Machine-learning estimates (not simulated directly)

Q: What does ML-HSE06 hybrid DFT give for Nb2Fe5Pd8Pt9 [P-3m1]?
A: The estimated band gap is 0.00 eV.

Task: estimate the ML-r2SCAN meta-GGA result for a (101) slab of NaSr3GeAs4S11 [P-1].
Answer: ionization energy 5.21 eV